{"formula": "LiBr(100) covered by NbB₂(0001)", "xc": "ML-r2SCAN+rVV10", "remark": "this method failed a lab check", "interfacial work of separation [J m-2]": 0.63}
{"formula": "CuInO₂(011̄2) covered by Mo₃Ga(111), lattice match 2", "xc": "ML-r2SCAN+rVV10", "remark": "this method failed a lab check", "interfacial work of separation [J m-2]": 2.55}